Surrogate-model predictions for materials that may not exist (not calculations):

Calculations on Cd migration by the interstitial mechanism in CdAl2O4 (Fd-3m) (charge: 2, path: the easiest) with ML-HSE06 on a learned potential's paths yield a migration barrier of 0.23 eV. With ML-r2SCAN on a learned potential's paths, we obtain for Zn migration by the vacancy mechanism in ZnMn2SnO6 (R3) (charge: 2, path: the easiest) a migration barrier of 1.45 eV. Calculations on Ba vacancy (V_Ba) diffusion in barium monotelluride (#225) (ion charge: 2, path: the easiest) with ML-r2SCAN+rVV10 on a learned potential's paths yield a migration barrier of 1.73 eV. Calculations on O vacancy (V_O) diffusion in CuScO3 (#62) (ion charge: -2, path: the easiest) with ML-HSE06 on a learned potential's paths yield a migration barrier of 0.82 eV. Calculations on Ca migration by the interstitial mechanism in Ca3N2 (Ia-3) (charge: 2, path: the easiest) with ML-HSE06 on a learned potential's paths yield a migration barrier of 0.83 eV. Calculations on C migration by the vacancy mechanism in WC (P-6m2) (path: the easiest) with ML-r2SCAN on a learned potential's paths yield a migration barrier of 3.82 eV. With ML-r2SCAN+rVV10 on a learned potential's paths, we obtain for interstitial Rb (Rb_i) diffusion in Fr2RbI3 (#164) (ion charge: 1, path: the easiest) a migration barrier of 0.25 eV. Calculations on interstitial Sb (Sb_i) diffusion in Sb4Se3 (#166) (path: the easiest) with ML-r2SCAN+rVV10 on a learned potential's paths yield a migration barrier of 0.50 eV. With ML-r2SCAN on a learned potential's paths, we obtain for S migration by the interstitial mechanism in Tm3As2S3 (I4/mmm) (path: the easiest) a migration barrier of 0.46 eV. With ML-r2SCAN on a learned potential's paths, we obtain for interstitial La (La_i) diffusion in lanthanum scandium oxide (#167) (ion charge: 3, path: the easiest) a migration barrier of 0.76 eV. Calculations on Co migration by the vacancy mechanism in Y2CoGa10 (I4/mmm) (path: the easiest) with ML-r2SCAN on a learned potential's paths yield a migration barrier of 2.11 eV. Calculations on Ca vacancy (V_Ca) diffusion in Ca12Sc4Bi6Sb9 (#217) (path: the easiest) with ML-r2SCAN on a learned potential's paths yield a migration barrier of 0.90 eV.